# Values estimated by a neural network (not simulated directly)

1. amorphous arsenic-antimony-sulfur (51 at.% As, 14 at.% Sb and 35 at.% S): ML-r2SCAN+D3 (remark: a learned potential made the glass) predicted band gap excluding tail states 1.5 eV
2. KTaO3/PbTi0.75Ge0.25O3 on SrZr0.75Ge0.25O3(001): an ML model of a dielectric-dependent hybrid+SOC (remark: this method failed a lab check) valence band offset of KTaO3 with respect to PbTi0.75Ge0.25O3 -0.9 eV